VPd3 on Si(111), with segregated Y by ML-r2SCAN with HSE06 band edges (remark: this method failed a lab check) → electron barrier 0.49 eV
BeAlPTe (11-20) surface [R3m, No. 160] by ML-r2SCAN+rVV10 → surface energy 0.80 J/m2
amorphous ZnO-SnO2-Al2O3 (molar ratio 72.6:22.1:5.3) by ML-r2SCAN+rVV10 (remark: a learned potential made the glass) → formation energy -1.79 eV/atom
HfYSi [Pnma], (111) surface by ML-DFT-r2SCAN → work function 3.32 eV
InAl2As3 [Cmc21, No. 36], vacant Al site (Va_Al), growth conditions most conducive to defect formation by ML-r2SCAN+rVV10 with HSE06 band edges (remark: further charges may be stable) → formation energy with Fermi level in mid gap 2.57 eV
Ir2VCo [P4/mmm, No. 123] by ML-DFT-r2SCAN → plasma frequency 4.81 eV
amorphous WO3-Ga2O3 (molar ratio 98.5:1.5) by ML-r2SCAN+rVV10 (remark: a learned potential made the glass) → density 5.32 g/cm³
Mg2InGa8 [P4/mmm, No. 123] by ML-DFT-PBEsol → phonon-limited resistivity at 300 K 14.5 μΩ cm
magnesium metasilicate [R-3, No. 148], Cl replacing O (Cl_O), growth conditions most conducive to defect formation by ML-r2SCAN with HSE06 band edges (remark: further charges may be stable) → formation energy with Fermi level in mid gap 3.33 eV
CePuTa12O2 (1 0 1) surface [C2/m, No. 12] by ML-r2SCAN+U+rVV10 → surface energy 2.47 J/m2
monoclinic InPO4·2H2O by ML-DFT-HSE06 → predicted band gap 5.99 eV
phosphorene monolayer contacted by bismuth(01-12) by ML-r2SCAN+rVV10 → unrelaxed work of separation 0.40 J/m²